Compound; Symmetry; Functional; Estimated bandgap energy [eV]
β-sodium aluminum dioxide; -; ML-HSE06 hybrid DFT; 5.78
Cu3GaO3; P63/mmc; ML-HSE06 hybrid DFT; 1.05